Please note that all values here are machine-learned estimates of the indicated method's results, not actual calculations or measurements. Some random noise has been added.

ML-predicted HSE06 interstitial trapping energy (energy before capture minus energy after, neutral charge states throughout) for the AlV cluster in diamond cubic Si after capturing the N interstitial: about 4.1 eV.
Going by ML-predicted HSE06, the capture energy (drop in energy on adding one neutral interstitial to the neutral cluster) for the Na interstitial added to a vacancy whose nearest neighbours include three B in diamond cubic Si (Fd-3m) should be 3.4 eV.
The interstitial detachment energy (cost of moving the added interstitial far from the cluster, all species neutral) for the Au_i defect held at a vacancy with one Sb on neighbouring lattice sites in silicon-I, according to ML-predicted HSE06, is 4.77 eV.
The binding energy (positive if they attract) (between neutral defects) that ML-predicted HSE06 assigns to a complex of the Ag interstitial and the Cl interstitial in Si-I is 0.8 eV.
The value we adopt for the ML-predicted HSE06 total cluster binding energy of a dopant-vacancy complex of composition InSb2V in diamond cubic Si (Fd-3m) (remark: all defects neutral) is 5.04 eV.
According to ML-predicted HSE06, the interstitial trapping energy for the complex formed when an interstitial W atom joins a single Te2V defect in diamond cubic silicon (remark: all defects neutral) equals about 1.93 eV.
